# Estimates from a network trained on simulations for real and hypothetical materials (not simulated directly)

Within ML-r2SCAN meta-GGA, a (0001)-oriented SrScBrO₆ surface [P312] is found to have an ionization energy of 4.8 eV.

The (1 0 0) facet of gallium hafnium oxide (GaHfO₃) [P4̄m2] was studied in ML-r²SCAN+U, where its ionization energy equals 5.8 eV.

The (101̄2) facet of thorium indium nitride (ThInN₂) [P6₃/mmc] was studied in ML-r2SCAN meta-GGA, where its ionization energy equals 3.7 eV.

Within ML-r2SCAN meta-GGA, the (101̄0) facet of yttrium iron aluminum sulfide (Y₃FeAlS₇) [P6₃] is found to have an ionization energy of 4.9 eV.

Within ML-r²SCAN+rVV10, the (0 0 1) facet of mercury aluminum selenide (HgAl₂Se₄) [P2₁/m] is found to have an ionization energy of 5.7 eV.

Within ML-r2SCAN meta-GGA, the (11-20) surface of HfMnO3 [P-62m] is found to have an ionization energy of 4.9 eV.

Within ML-r2SCAN meta-GGA, the (0 0 1) facet of lithium europium titanium oxide (LiEuTiO₄) [Pbcm] is found to have an ionization energy of 5.7 eV.

Within ML-r2SCAN meta-GGA, a (0 1 0)-oriented ordered Li₁.₅Na₀.₅S surface [Ibam] is found to have an ionization energy of 5.0 eV.

Within ML-r2SCAN meta-GGA, the (3 3 1̄) facet of cesium bismuth chromium oxide (CsBiCr₂O₈) [Cc] is found to have an ionization energy of 7.1 eV.

Within ML-r2SCAN meta-GGA, the (1 0 0) facet of zinc scandium oxide (ZnSc₂O₄) [C2/m] is found to have an ionization energy of 6.8 eV.

Within ML-r²SCAN+rVV10, the (0 1 0) facet of silver magnesium indium telluride (AgMgInTe₃) [Cm] is found to have an ionization energy of 5.5 eV.

The (001) surface of AlNiAgO4 [C2/m] was studied in ML-r²SCAN+U+rVV10, where its ionization energy equals 5.4 eV.